| Crystal | Space group | Case | Theory | Ionization potential [eV] |
|---|---|---|---|---|
| calcium cobalt protactinium oxide (Ca₂CoPaO₆) | #14 | (10-1) surface plane, from the bulk band edges | ML-r2SCAN+U | 5.83 |
| silver tin tantalum oxide (AgSnTaO₅) | #15 | (100) surface plane, from the bulk band edges | ML-HSE06 | 6.98 |